Wherever a method is named below, the value is a machine-learned estimate of what it would give, not a calculation or measurement. Some random noise has been added.

Checked the estimated HSE06 binding energy (drop in energy from two distant neutral defects to one neutral pair) for a single Mn interstitial next to N on a host lattice site in silicon and got 1.7 eV.
According to estimated HSE06, the binding energy (drop in energy from two distant neutral defects to one neutral pair) for one Cu atom in place of a host Ge atom immediately neighbouring one S atom in an interstitial position in SiGe, ordered as zinc blende (the real alloy is random) equals about 1.75 eV.
For the complex formed when one Mo atom in an interstitial position joins the vacancy-centred Ga2V cluster in silicon, the estimated HSE06 incremental binding energy (separate cluster and interstitial minus the combined complex, all neutral) is 2.03 eV.
Within the estimated HSE06 approximation, the attachment energy (one extra neutral interstitial joining a neutral cluster, positive if bound) for an interstitial Pd atom added to a dopant-vacancy complex of composition S4V in Si takes the value 0.92 eV.
Property: interstitial-to-cluster binding energy; system: the defect in Si made by adding H at an interstitial site to a vacancy decorated with one Be on adjacent substitutional sites (remark: all defects neutral); estimated HSE06 value: 2.82 eV.
Within the estimated HSE06 approximation, the binding energy (cost of moving the two defects far apart, all species neutral) for a complex of the Te_Si substitutional defect and interstitial S at nearest-neighbour separation in silicon takes the value 0.7 eV.
The predicted neutral complex binding energy for Si (Fd-3m) containing Nb on the Si sublattice and an extra Li atom between lattice sites as nearest neighbours, using estimated HSE06, is 1.0 eV.
Turning to an interstitial N atom next to substitutional Sr on the Ge site in SiGe, the estimated HSE06 neutral binding energy (referenced to the two isolated neutral defects, positive if pairing is favoured) amounts to 2.51 eV.
Estimated HSE06 | a substitutional F atom in the first coordination shell of Y occupying one Si site in silicon | neutral-state binding energy | 4.1 eV
Estimated HSE06 puts the interstitial detachment energy (cost of moving the added interstitial far from the cluster, all species neutral) for a vacancy whose nearest neighbours include three In in Si (Fd-3m) with an interstitial Al atom attached at 1.9 eV.
The estimated HSE06 number for the incremental binding energy (separate cluster and interstitial minus the combined complex, all neutral) of interstitial Mn added to a cluster of one As substituted next to a vacancy in Ge is 3.7 eV.
